Neural-network predictions.

Task: estimate the ML-r2SCAN result for ZnPd2Sr2 (space group C2/c).
Answer: Drude plasma energy ħΩ_p 3.20 eV

Q: What does ML-r2SCAN with HSE06 band edges give for a phosphorus vacancy defect (Vac(P)) in ordered BeZnSi2Sb0.5As0.5P3 (space group C2) (remark: further charges may be stable)?
A: The charge-state transition level (1+/0) referenced to the VBM is 0.75 eV.

Q: What does ML-r2SCAN give for a-Si16.1Al14.3Ti5.4O64.3 (remark: a learned potential made the glass)?
A: The static dielectric constant is 6.71.

Task: estimate the ML-r2SCAN with HSE06 band edges result for a film of ScCu2Ga on Si(001) (remark: this method failed a lab check).
Answer: φBn 0.12 eV

Q: What does ML-r2SCAN with hybrid band edges give for the a-Si0.8Tb0.2O0.76N0.76–4H-SiC interface (remark: a learned potential made the glass; this method failed a lab check; 4f levels left out)?
A: The conduction-band offset ΔEc (Si0.8Tb0.2O0.76N0.76 minus 4H-SiC) is 1.73 eV.

Task: estimate the ML-HSE06 result for Ti2CoAgF8 (space group C2/m).
Answer: ε∞ 2.55

Task: estimate the ML-r2SCAN+U result for SrPr2CoNiPtO8 (space group P-1).
Answer: electron effective mass 3.5 m₀

Q: What does ML-r2SCAN give for cobalt-iron-silicon-boron metallic glass (66 at.% Co, 19 at.% Fe, 10 at.% Si and 5 at.% B) (remark: a learned potential made the glass)?
A: The density (d) is 8.05 g/cm^3.

Task: estimate the ML-r2SCAN+rVV10 with HSE06 band edges result for the Cu(001)–LaGaO3(010) (orthorhombic perovskite type) interface.
Answer: φBn 2.84 eV

Task: estimate the ML-r2SCAN+D4 result for a (-112)-oriented surface of Rb2GeBr4 (space group P-1).
Answer: E_vac − E_VBM 5.73 eV

Q: What does ML-r2SCAN+rVV10 give for the (101) surface of Zn4BeSe5 (space group I-4)?
A: The E_vac − E_VBM is 6.03 eV.

Q: What does ML-r2SCAN+rVV10 give for a-La21.9Al8.4Ti8.1O61.6 (remark: a learned potential made the glass)?
A: The density (d) is 5.31 g/cm^3.

Task: estimate the ML-r2SCAN result for CuRb2AsSe2S2 (space group P-1).
Answer: shear modulus G 7.6 GPa

Q: What does ML-r2SCAN+rVV10 with HSE06 band edges give for the rhombohedral CsICl2(01-12)/cubic BAs(110) heterojunction?
A: The ΔEv (CsICl2 relative to BAs) is -0.95 eV.

Task: estimate the ML-HSE06 result for the (10-16) surface of Na2Ca5Si4S8 (space group P-3m1) (from the bulk band edges).
Answer: E_vac − E_VBM 4.22 eV

Q: What does an ML model of the study of a defect (r2SCAN+rVV10, against HSE06's band edges) give for gold incorporated on the zinc sublattice (Au(Zn)) in InZn2AgS4 (space group Cm) (remark: further charges may be stable)?
A: The ΔHf of the defect at EF = E_VBM + Eg/2 in its most favorable growth limit is 0.66 eV.

Task: estimate the ML-r2SCAN+rVV10 result for amorphous aluminum-selenium (17 at.% Al and 83 at.% Se) (remark: a learned potential made the glass).
Answer: Young's modulus 16.3 GPa

Q: What does ML-HSE06 give for Fe3Al2MgC4N2 (space group C2/m)?
A: The estimated bandgap is 0.15 eV.

Q: What does ML-r2SCAN+rVV10 give for a-Zn38.9Si7.4O53.7 (remark: a learned potential made the glass)?
A: The energy of formation from the elements is -1.87 eV/atom.

Q: What does ML-r2SCAN+rVV10 give for the (001) surface of AuSe (space group C2/m)?
A: The surface energy σ is 0.24 J/m2.

Q: What does ML-r2SCAN+rVV10 with HSE06 band edges give for the cubic RbF(100)/monoclinic Ga2O3(100) heterojunction?
A: The ΔEv (RbF relative to Ga2O3) is -1.48 eV.

Q: What does ML-r2SCAN+rVV10 give for amorphous Si79As15Co6 oxide (remark: a learned potential made the glass)?
A: The energy of formation from the elements is -2.72 eV/atom.

Task: estimate the ML-r2SCAN result for Ti2PbO6 (space group P42/mnm) (temperature: 300).
Answer: direction-averaged phonon thermal conductivity of the isotopically pure crystal at 300 K from the Boltzmann transport equation with r2SCAN 5.2 W/mK

Q: What does ML-r2SCAN give for a-Si21.8Al9.8Y2.9La1.8O59.8N3.8 (remark: a learned potential made the glass)?
A: The form. energy is -2.94 eV/atom.

Q: What does ML-r2SCAN give for amorphous Zr82Hf18 oxide (remark: a learned potential made the glass)?
A: The static dielectric constant is 23.4.

Task: estimate the ML-r2SCAN result for Sc6TeO12 (space group R-3) (calculated at 300 K).
Answer: lattice contribution to thermal conductivity in the isotopically pure limit 7.4 W/mK

Task: estimate the ML-HSE06 result for an oxygen vacancy defect (Vac(O)) in magnesium carbonate (space group R3c) (remark: further charges may be stable).
Answer: charge-state transition level (1+/0) referenced to the VBM 2.90 eV

Task: estimate the ML-r2SCAN+rVV10 result for HgAg4P2Se8 (space group P-1).
Answer: formation energy from the elements -0.14 eV/atom

Q: What does ML-r2SCAN+rVV10 with HSE06 band edges give for the rock-salt MgO(100)/hexagonal InN(10-10) heterojunction?
A: The ΔEv (MgO relative to InN) is -1.51 eV.

Task: estimate the ML-r2SCAN result for ordered CdTe0.25Se0.25S0.5 (space group I-42m).
Answer: direction-averaged phonon thermal conductivity of the isotopically pure crystal at 300 K from the Boltzmann transport equation with r2SCAN 4.9 W/mK

Task: estimate the ML-PBEsol + SOC result for Cu3InSe4 (space group I-42m).
Answer: electron-phonon resistivity at 300 K 36.1 uOhm cm

Q: What does ML-r2SCAN give for Y solute in Rh at 550 K?
A: The grain boundary segregation free energy is -1.21 eV.